According to ML-r²SCAN, CePaSi$_{3}$AsP$_{2}$N$_{4}$ in I4/m, tetragonal has an electron effective mass of 15.7 m0.
At the ML-r²SCAN+U level, MnPO4 in C2/c (at 300 K) shows a κ$_{L}$ (isotopically pure) of 10.3 W m⁻¹ K⁻¹.
According to ML-r²SCAN+rVV10, silicon tin germanium oxide glass (Sn/(Si+Sn+Ge) = 0.37, Ge/(Si+Sn+Ge) = 0.16) (remark: a learned potential made the glass) has an energy of formation from the elements of -2.25 eV/atom.
At the ML-HSE06 level, Sn(NO$_{3}$)$_{4}$ in P2$_{1}$/c, monoclinic shows an optical dielectric constant of 2.42.